ML-r2SCAN meta-GGA predicts that V16GaGe12B (Immm) has a predicted energy band gap of 0.00 eV. ML-r2SCAN+U predicts that UFr2Br2F4 (C2/m, #12) has a predicted energy band gap of 2.18 eV.